These calculated values have been blurred a little, so none is exact

approximate HSE06 run on monoclinic HfO2 in P21/c, migration of the In(Hf)–V(Hf) pair, net charge -5 (remark: The guest and the vacancy have formal charges of one sign, so they may repel, and be kept together only by the definition) finished: migration barrier Em in the [0 0 1] direction = 2.7 eV
approximate HSE06 run on 3C-SiC in F-43m, migration of the Sn(Si)–V(Si) pair, singly positive, unpaired electrons: 1 finished: migration barrier for 3D diffusion = 8.07 eV